# Neural-network predictions for known or invented materials (not first-principles results)

With ML-r2SCAN+rVV10, we obtain for amorphous Hf57Al23Ti20 oxide (remark: a learned potential made the glass) a formation energy of -3.5 eV/atom.